These calculated values have been blurred a little, so none is exact

At the approximate HSE06 level, a nearest-neighbor pair of a H interstitial and N substituting for P in zinc-blende GaP shows a charge-conserving binding energy for N_P(0) + H_i(-1) → N_P–H_i(-1) of 0.38 eV.
At the approximate HSE06 level, substitutional Si on the Ga sublattice next to a missing Ga atom in wurtzite GaN shows a binding energy evaluated at the conduction band's bottom of 1.97 eV.
At the approximate HSE06 level, La on the Ca site paired with an extra, interstitial H atom in alpha-CaF2 (remark: La_Ca–H_i(+2) is lower with its parts further apart) shows a binding energy (positive if they attract) (Fermi level at mid-gap) of -1.18 eV.
According to approximate HSE06, the In_Zn-V_Zn complex in wurtzite ZnO (P63mc) has a pair binding energy (In_Zn(+1) + v_Zn(0) → In_Zn–v_Zn(+1)) of -0.05 eV.
According to approximate HSE06, a nearest-neighbor pair of a C_As substitution and an As_B substitution in cubic BAs (F-43m) (remark: As_B–C_As can rearrange into a lower defect) has a fixed-charge binding energy for As_B(0) + C_As(-1) → As_B–C_As(-1) of 1.28 eV.
At the approximate HSE06 level, Al in place of one In atom paired with Mg at an In site in bixbyite In2O3 shows a neutral complex dissociation energy of 0.44 eV.
At the approximate HSE06 level, Ca replacing an Al atom paired with S in place of one N atom in 2H-AlN shows a binding energy, neutral complex from neutral partners of 4.58 eV.
At the approximate HSE06 level, the Sr_Hf-V_O pair in ferroelectric orthorhombic HfO2 shows a complex binding energy for total charge 0 of 2.07 eV.